Calculated results with some random noise added

[approximate hybrid DFT (HSE06)] cubic yttria, O–Zr defect pair (O_i–Zr_Y): complex binding energy for neutral defects (positive means attraction) = 3.65 eV
[approximate hybrid DFT (HSE06)] cubic diamond (carbon), vacancy–vacancy defect pair (V_C–V_C): (−2/−1) CTL above the VBM = 3.44 eV
[approximate hybrid DFT (HSE06)] ordered Hf0.5Zr0.5O2 (space group Pc), vacancy–vacancy defect pair (V_O–V_O), ordered alloy phase: complex binding energy for V_O^{×} + V_O^{•} → (V_O-V_O)^{•} (positive means attraction) = -0.23 eV
[approximate hybrid DFT (HSE06)] h-boron nitride, Si–C defect pair (Si_B–C_B): (−1/0) CTL above the VBM = 4.72 eV
[approximate hybrid DFT (HSE06)] antiferrodistortive STO, vacancy–F defect pair (V_Ti–F_O) (remark: sensitive to the host's soft mode; the perfect host can distort, which the reference lacks; F_O–v_Ti can rearrange into a lower defect; v_Ti can rearrange into a lower defect): complex binding energy for E_F at the CBM (positive means attraction) = 0.83 eV
[approximate hybrid DFT (HSE06)] wurtzite aluminum nitride (space group P6_3mc), Zn–Ca defect pair (Zn_Al–Ca_Al): complex binding energy for Ca_Al^{×} + Zn_Al^{×} → (Ca_Al-Zn_Al)^{×} (positive means attraction) = 0.82 eV
[approximate hybrid DFT (HSE06)] monoclinic hafnia (space group P2_1/c), Zr–C defect pair (Zr_Hf–C_O): complex binding energy for C_O^{••••} + Zr_Hf^{×} → (C_O-Zr_Hf)^{••••} (positive means attraction) = 0.03 eV
[approximate hybrid DFT (HSE06)] 2H-WS2 (space group P63/mmc), C on S's site next to interstitial H: complex binding energy for C_S′ + H_i^{×} → (C_S-H_i)′ (positive means attraction) = 4.31 eV
[approximate DFT (r2SCAN)] β-silicon nitride (space group P6_3/m), diffusion of interstitial Zn, charge state 0: migration energy along [0 0 1] = 0.23 eV
[approximate hybrid DFT (HSE06)] 4H-silicon carbide (space group P6_3mc), P–Al defect pair (P_C–Al_Si): complex binding energy for Al_Si′ + P_C^{•} → (Al_Si-P_C)^{×} (positive means attraction) = 0.8 eV
[approximate hybrid DFT (HSE06)] wurtzite gallium(III) nitride, Mg–Fe defect pair (Mg_Ga–Fe_Ga): complex binding energy for neutral defects (positive means attraction) = -0.03 eV
[approximate DFT (r2SCAN)] rhombohedral lithium tantalate (space group R3c), vacancy-assisted diffusion of substitutional N on O sites, charge state +1: ΔE_m for migration in the (0 0 1) plane = 1.55 eV
[approximate hybrid DFT (HSE06)] 2H-tungsten diselenide, vacancy–vacancy defect pair (V_W–V_W): complex binding energy for V_W^{×} + V_W^{×} → (V_W-V_W)^{×} (positive means attraction) = 2.58 eV
[approximate DFT (r2SCAN)] garnet Y3Al5O12 (space group Ia-3d), vacancy-assisted diffusion of substitutional S on O sites, charge state 0 (remark: At the highest saddle the closed shell isn't the lowest electronic state): migration energy along [1 -1 -1] = 3.91 eV
[approximate hybrid DFT (HSE06)] zinc-blende gallium antimonide (space group F-43m), vacancy–Te defect pair (V_Ga–Te_Sb): (−2/−1) CTL above the VBM = 0.39 eV
[approximate hybrid DFT (HSE06)] corundum (aluminum oxide), H–Hf defect pair (H_i–Hf_Al): (−2/−1) CTL above the VBM = 8.3 eV
[approximate hybrid DFT (HSE06)] wurtzite zinc(II) oxide, Ga–Ga defect pair (Ga_Zn–Ga_Zn): complex binding energy for neutral defects (positive means attraction) = -0.51 eV
[approximate hybrid DFT (HSE06)] ZrSiO4 (space group I41/amd), F on O's site next to N on O's site: (+1/+2) CTL above the VBM = 1.03 eV
[approximate hybrid DFT (HSE06)] sinoite (disilicon dinitride oxide), O–Al defect pair (O_N–Al_Si) (remark: the host may rearrange around Al_Si–O_N(-2)): complex binding energy for Al_Si′ + O_N′ → (Al_Si-O_N)′′ (positive means attraction) = -0.76 eV
[approximate hybrid DFT (HSE06)] β-gallium(III) oxide, N–Ge defect pair (N_O–Ge_Ga): (0/+1) CTL below the CBM = 2.56 eV
[approximate hybrid DFT (HSE06)] quartz (silicon dioxide) (space group P3_221), N–Al defect pair (N_O–Al_Si): (−1/0) CTL above the VBM = 3.28 eV
[approximate hybrid DFT (HSE06)] cubic scandia (space group Ia-3), H–F defect pair (H_i–F_O): (0/+2) CTL above the VBM = 4.04 eV
[approximate DFT (r2SCAN)] diamond-cubic germanium (space group Fd-3m), diffusion of interstitial Ga, charge state +1: migration barrier in all three dimensions = 0.95 eV
[approximate DFT (r2SCAN)] GeO2 (space group P3121), Si migration by the interstitial mechanism, α-quartz, charge +4 (remark: The lowest form's or the saddle's largest moves, in the smaller cell and then in HSE06, add up to over 0.8 Å, so HSE06's value is less sure): migration energy along [0 0 1] = 1.41 eV